Machine-learning estimates, not calculations

ML-estimated r2SCAN meta-GGA predicts that diffusion of C-site Ti via C vacancies in 3C-SiC (No. 216) (-2 charge state) has a migration barrier of 4.8 eV.